Estimated by a model fitted to DFT

We ran ML-r2SCAN+rVV10 on Au(001) deposited on BaF2(111) (remark: this method failed a lab check: a work of adhesion's change between two substrates) and found that its interfacial work of separation is 0.49 J/m².
We ran ML-r2SCAN+rVV10 on Y(0001) deposited on CaTiO3(100) (remark: this method failed a lab check: a work of adhesion's change between two substrates) and found that its interfacial work of separation is 2.25 J/m².
We ran ML-r2SCAN+rVV10 on NbRuSb(110) [F-43m]/SrBiO3(10-1) [P2_1/c] and found that its interfacial work of separation is 3.5 J/m².
When Mo3Si(111) [Pm-3n]/TiSe2(0001) [P-3m1] is calculated with ML-r2SCAN+rVV10, the interfacial work of separation is 2.1 J/m².
We ran ML-r2SCAN+rVV10 on AgBr(100) [Fm-3m]/Bi2In4S9(100) [P2_1/m] and found that its interfacial work of separation is 0.38 J/m².
When NdHg(110) [Pm-3m]/LaAlO3(110) [Pm-3m] is calculated with ML-r2SCAN+rVV10 (remark: this method failed a lab check: work of separation), the interfacial work of separation is 1.76 J/m².
We ran ML-r2SCAN+rVV10 on TaN(10-10) [P-6m2]/Dy2O3(110) [Ia-3] (remark: this method failed a lab check: work of separation) and found that its interfacial work of separation is 1.46 J/m².
We ran ML-r2SCAN+rVV10 on C2/c Pd5B2(100) on Fm-3m Pd(111) and found that its interfacial work of separation is 3.74 J/m².
We ran ML-r2SCAN+rVV10 on Mo3Al2C(100) [P4_132]/MoP(10-10) [P-6m2] and found that its interfacial work of separation is 3.49 J/m².
When CuGaTe2(110) [I-42d]/KZnF3(110) [Pm-3m] is calculated with ML-r2SCAN+rVV10, the interfacial work of separation is 0.58 J/m².
We ran ML-r2SCAN+rVV10 on Pd2B(101) [Pnnm]/MoN(11-20) [P6_3mc] and found that its interfacial work of separation is 3.34 J/m².
When HoTe(100) [Fm-3m]/CoAl(100) [Pm-3m] is calculated with ML-r2SCAN+rVV10, the interfacial work of separation is 2.95 J/m².
When YIr2(110) [Fd-3m]/Ti3AlC2(0001) [P6_3/mmc] is calculated with ML-r2SCAN+rVV10, the interfacial work of separation is 4.82 J/m².
When MnTiO3(0001) [R-3]/SrCaGe(100) [Pnma] is calculated with ML-r2SCAN+rVV10, the interfacial work of separation is 1.84 J/m².
We ran ML-r2SCAN+rVV10 on PdTe(10-11) [P6_3/mmc]/Mn2Au(001) [I4/mmm] and found that its interfacial work of separation is 2.42 J/m².
When Pnma Nb2C(100) on Pca21 ZrO2(100) is calculated with ML-r2SCAN+rVV10 (remark: this method failed a lab check: work of separation), the interfacial work of separation is 2.16 J/m².
When I4/mmm ZrH2(101) on P-62m SrP(10-10) is calculated with ML-r2SCAN+rVV10 (remark: this method failed a lab check: work of separation), the interfacial work of separation is 1.36 J/m².
We ran ML-r2SCAN+rVV10 on Cs2PtCl6(110) [Fm-3m]/Y2Ti2O7(110) [Fd-3m] and found that its interfacial work of separation is 0.32 J/m².
We ran ML-r2SCAN+rVV10 on Nb5Ge3(110) [I4/mcm]/ScAlO3(100) [Pnma] (remark: this method failed a lab check: work of separation) and found that its interfacial work of separation is 1.8 J/m².
When Cr(110) deposited on Ti-ended CaTiO3(010) is calculated with ML-r2SCAN+rVV10 (remark: this method failed a lab check: a work of adhesion's change between two substrates), the interfacial work of separation is 2.21 J/m².
When R-3m Pt3Te4(0001) on Pm-3m LaZn(111) is calculated with ML-r2SCAN+rVV10, the interfacial work of separation is 1.54 J/m².
When K(110) [Im-3m]/CdF2(111) [Fm-3m] is calculated with ML-r2SCAN+rVV10 (remark: this method failed a lab check: work of separation), the interfacial work of separation is 1.49 J/m².
We ran ML-r2SCAN+rVV10 on Ti2GaC(0001) [P6_3/mmc]/RbTmS2(0001) [R-3m] (remark: this method failed a lab check: work of separation) and found that its interfacial work of separation is 0.4 J/m².
When Nb2GaC(0001) [P6_3/mmc]/AgBr(111) [Fm-3m] is calculated with ML-r2SCAN+rVV10 (remark: this method failed a lab check: work of separation), the interfacial work of separation is 2.24 J/m².